| Formula | Theory | Result |
|---|---|---|
| I-42d SiO2(110)/P-3m1 La2O3(01-11) interface | ML-r2SCAN+rVV10 with HSE06 band edges | valence-band edge of SiO2 above that of La2O3 -2.27 eV |
| F-43m BAs(100)/P63/mmc SrIn2P2(0001) interface, fit 2 | ML-r2SCAN+rVV10 with HSE06 band edges | valence-band edge of BAs above that of SrIn2P2 -0.03 eV |